Estimates for ideal, clean interfaces

ML-estimated r2SCAN+rVV10 gives hexagonal ZnO (11-20) on a rhombohedral NdAlO3 (11-20) substrate a work of separation of 1.41 J/m².

ML-estimated r2SCAN+rVV10 gives tetragonal V5Si3 (101) on a CsCl-type YbPd (110) substrate a work of separation of 2.79 J/m².

ML-estimated r2SCAN+rVV10 gives cubic LaRu2 (100) on a tetragonal AlInP2 (100) [zincblende (110)] substrate (remark: this method failed a lab check: work of separation) a work of separation of 2.59 J/m².

ML-estimated r2SCAN+rVV10 gives cubic TmMg (110) on a cubic YNiBi (110) substrate (remark: this method failed a lab check: work of separation) a work of separation of 2.15 J/m².

ML-estimated r2SCAN+rVV10 gives tetragonal V3B2 (201) on an ilmenite-type CaSnO3 (10-14) substrate (remark: this method failed a lab check: work of separation) a work of separation of 2.98 J/m².

ML-estimated r2SCAN+rVV10 predicts that hexagonal SrAgP (0001) on a cubic C (111) substrate has a work of separation of 2.42 J/m².

ML-estimated r2SCAN+rVV10 predicts that trigonal Ti6O (0001) on a cubic PbS (100) substrate (remark: this method failed a lab check: work of separation) has a work of separation of 2.93 J/m².

ML-estimated r2SCAN+rVV10 predicts that B2 TbMg (111) on a rhombohedral NaYS2 (0001) substrate (remark: this method failed a lab check: work of separation) has a work of separation of 0.85 J/m².

ML-estimated r2SCAN+rVV10 gives hexagonal Hf2S (0001) on a rhombohedral Ge4As2Te7 (0001) substrate (remark: this method failed a lab check: work of separation) a work of separation of 2.26 J/m².

ML-estimated r2SCAN+rVV10 gives hexagonal Mg (0001) on a cubic CdS (111)A substrate (remark: this method failed a lab check: work of separation) a work of separation of 0.96 J/m².

ML-estimated r2SCAN+rVV10 gives tetragonal RuIn3 (101) on a ferroelectric orthorhombic ZrO2 (110) substrate a work of separation of 1.16 J/m².

ML-estimated r2SCAN+rVV10 predicts that P-3m1 PtSe2(0001) on Cmcm ZrSi(001) has a work of separation of 1.26 J/m².